# Surrogate-model predictions for possibly hypothetical materials (not calculations)

When PtZn2O4 [Fd-3m] is calculated with ML-DFT (r2SCAN), the bulk modulus is 191 GPa.

When Mg2NaGaI6 [C2/c] is calculated with ML-r²SCAN+rVV10, the bulk modulus is 14.1 GPa.

When CaSiAsP [Cc] is calculated with ML-r²SCAN+rVV10, the bulk modulus is 57 GPa.

When Co5Ir2 [C2/m] is calculated with ML-DFT (r2SCAN), the bulk modulus is 233 GPa.

When Zn26GaS27 [F-43m] is calculated with ML-DFT (r2SCAN), the bulk modulus is 76 GPa.

When TiGe4Al [Pmmm] is calculated with ML-DFT (r2SCAN), the bulk modulus is 92 GPa.

We ran ML-DFT (r2SCAN) on Pr2Cu2Cd [C2/m] and found that its bulk modulus is 60 GPa.

When Sc2IrZn [F-43m] is calculated with ML-DFT (r2SCAN), the bulk modulus is 126 GPa.

When In2Ga9CoPt16 [Fm-3m] is calculated with ML-DFT-PBEsol, the bulk modulus is 203 GPa.

When ZnInAsSe3 [Pmn2_1] is calculated with ML-r²SCAN+rVV10, the bulk modulus is 29.7 GPa.

We ran ML-DFT (r2SCAN) on BaRh5Si [P4/mmm] and found that its bulk modulus is 126 GPa.

We ran ML-r²SCAN+rVV10 on K2Cr3SiP2S12 [P-1] and found that its bulk modulus is 22.4 GPa.